ML-DFT-HSE06 gives the CaV<sub>2</sub>O<sub>4</sub>(010) surface (P2<sub>1</sub>/c, no. 14) (from the bulk band edges) an ionization potential (IP) of 5.23 eV.
ML-DFT-HSE06 predicts that EuY4Er2Mg3S13 (Amm2) (remark: 4f levels left out) has an estimated VBM–CBM gap of 1.29 eV.
ML-r2SCAN+rVV10 predicts that a-Ta<sub>0.56</sub>Al<sub>0.33</sub>Bi<sub>0.11</sub>O<sub>2.06</sub> (remark: a learned potential made the glass) has a mass per unit volume of 6.70 g/cm^3.
ML-DFT-r2SCAN gives K2CdSiS4 (Pmn21) an optical dielectric constant calculated with r2SCAN of 3.95.
ML-DFT-r2SCAN gives B and Al on each other's sites in Al<sub>7</sub>BN<sub>8</sub> (Cm, no. 8) (charge: 0) an antisite pair formation energy (nearby sites) of 0.25 eV.
ML-DFT-r2SCAN gives CaScIrO<sub>6</sub> (P312, no. 149) a bulk elastic modulus of 102 GPa.
ML-DFT-r2SCAN predicts that the Rb<sub>3</sub>HgS<sub>2</sub>(111) surface (Cmcm, no. 63) has a work function of 2.13 eV.
ML-r2SCAN with HSE06 band edges gives carbon in an interstitial position (C<sub>i</sub>) in chalcopyrite BeSnN<sub>2</sub> (at the chemical potential limit most favorable to the defect) (remark: further charges may be stable) a defect formation enthalpy with the Fermi energy at midgap of 3.82 eV.
ML-r2SCAN+rVV10 predicts that a-Si<sub>0.08</sub>As<sub>0.05</sub>Te<sub>0.71</sub>Se<sub>0.16</sub> (remark: a learned potential made the glass) has an elastic modulus of 17.4 GPa.
an ML model of a dielectric-dependent hybrid + SOC predicts that the junction between β-Ga<sub>0.5</sub>Al<sub>1.5</sub>O<sub>3</sub> and β-Ga<sub>2</sub>O<sub>3</sub>, pseudomorphic on β-AlIn<sub>0.25</sub>Ga<sub>0.75</sub>O<sub>3</sub>(001) (remark: this method failed a lab check) has a ΔE<sub>v</sub> (β-Al<sub>1.5</sub>Ga<sub>0.5</sub>O<sub>3</sub> relative to β-Ga<sub>2</sub>O<sub>3</sub>) of -0.26 eV.
ML-DFT-HSE06 gives Ba2La2ScTi2AlO12 (Cm) a high-frequency dielectric constant of 4.60.
ML-DFT-r2SCAN predicts that Mg<sub>2</sub>HgSb<sub>2</sub> (P3m1, no. 156) has a shear modulus of 14.6 GPa.
ML-r2SCAN+rVV10 gives the (0001) surface of Rb2Ni9In8Ga3 (R-3m) a work function of 2.07 eV.
ML-r2SCAN+rVV10 gives C<sub>16</sub>H<sub>16</sub>N<sub>2</sub>O<sub>2</sub>Se<sub>2</sub> (C2/c, no. 15) an E<sub>form</sub> of -0.09 eV/atom.
ML-r2SCAN, quasi-harmonic to first order gives Hf2Ir5Be2Zn (P4/mbm) a r2SCAN-calculated average linear thermal expansivity at room temperature of 7.5 ppm/°C.
ML-DFT-r2SCAN predicts that crystalline CuTc on amorphous ZrO2 (remark: a learned potential made the glass) has a work of separation W<sub>sep</sub> without relaxation of 1.85 J m⁻².
ML-DFT-r2SCAN predicts that amorphous aluminum silicon strontium oxynitride (Si/(Al+Si+Sr) = 0.08, Sr/(Al+Si+Sr) = 0.06, N/(N+O) = 0.45) (remark: a learned potential made the glass) has a dielectric constant κ (static) of 9.6.
ML-r2SCAN+rVV10 predicts that Tb<sub>3</sub>Se<sub>2</sub>Te<sub>2</sub> (P-1, no. 2) has an E<sub>form</sub> of -1.94 eV/atom.
ML-DFT-r2SCAN gives Mo and Cr on each other's sites in Cr3Ge3MoPd15 (Pmm2) (charge: 0) an antisite pair formation energy (nearby sites) of 0.05 eV.
ML-r2SCAN+rVV10 gives the ZrAsSeS(10-1) surface (P2<sub>1</sub>/m, no. 11) a specific surface energy of 0.34 J m⁻².
ML-r2SCAN+rVV10 gives F-43m NbRuSb(110) with an Imma Zn<sub>2</sub>SnO<sub>4</sub>(001) [spinel (100)] overlayer (remark: this method failed a lab check) an ideal work of separation of 2.11 J m⁻².
ML-DFT-r2SCAN predicts that the interface between AlY and a-Al<sub>2</sub>O<sub>3</sub> (remark: a learned potential made the glass) has a work of separation W<sub>sep</sub> without relaxation of 2.65 J m⁻².
ML-HSE06 + SOC predicts that the junction between In<sub>0.625</sub>Ga<sub>0.375</sub>As<sub>0.5</sub>P<sub>0.5</sub> and InSb<sub>0.0625</sub>As<sub>0.9375</sub>, pseudomorphic on In<sub>0.3125</sub>Al<sub>0.6875</sub>Sb(110) (remark: this method failed a lab check) has a ΔE<sub>c</sub> (InAs<sub>0.9375</sub>Sb<sub>0.0625</sub> relative to In<sub>0.625</sub>Ga<sub>0.375</sub>As<sub>0.5</sub>P<sub>0.5</sub>) of -0.04 eV.
ML-r2SCAN+rVV10 with HSE06 band edges gives an arsenic atom occupying a selenium lattice site (As<sub>Se</sub>) in HfSe<sub>3</sub> (P2<sub>1</sub>/m, no. 11) (at the chemical potential limit most favorable to the defect) (remark: further charges may be stable) a defect formation enthalpy with the Fermi energy at midgap of 1.51 eV.
ML-r2SCAN+rVV10 predicts that Mg<sub>4</sub>Cd<sub>8</sub>As<sub>3</sub>PF<sub>12</sub> (P6<sub>3</sub>/m, no. 176) has a shear modulus of 29.3 GPa.
ML-DFT-HSE06 predicts that ordered Cd<sub>0.5</sub>Zn<sub>0.5</sub>Se<sub>0.25</sub>S<sub>0.75</sub> (C2, no. 5) has an estimated VBM–CBM gap of 2.38 eV.
ML-DFT-HSE06 gives the KF(10-10) surface (P6<sub>3</sub>/mmc, no. 194) (from the bulk band edges) an ionization potential (IP) of 7.01 eV.
ML-HSE06 + SOC predicts that the junction between In<sub>0.375</sub>Ga<sub>0.625</sub>As<sub>0.5</sub>Sb<sub>0.5</sub> and GaSb<sub>0.625</sub>As<sub>0.375</sub>, pseudomorphic on In<sub>0.8125</sub>Ga<sub>0.1875</sub>As(001) (remark: this method failed a lab check) has a ΔE<sub>c</sub> (GaAs<sub>0.375</sub>Sb<sub>0.625</sub> relative to In<sub>0.375</sub>Ga<sub>0.625</sub>As<sub>0.5</sub>Sb<sub>0.5</sub>) of 0.17 eV.
ML-DFT-r2SCAN predicts that Ni<sub>9</sub>Si<sub>2</sub>Sb (P4/mmm, no. 123) has a shear modulus of 102 GPa.
ML-DFT-r2SCAN gives Sr<sub>2</sub>CaWO<sub>6</sub> (P2<sub>1</sub>/c, no. 14) a high-frequency dielectric constant of 3.98.
ML-r2SCAN with HSE06's shift predicts that a-Zn<sub>0.7</sub>Al<sub>0.3</sub>O<sub>1.15</sub> (remark: a learned potential made the glass; this method failed a lab check) has an estimated band gap energy by the Tauc method of 2.90 eV.
ML-r2SCAN+rVV10 predicts that the rock salt-type KBr(001)–Pb(001) interface (remark: this method failed a lab check) has an ideal work of separation of 0.22 J m⁻².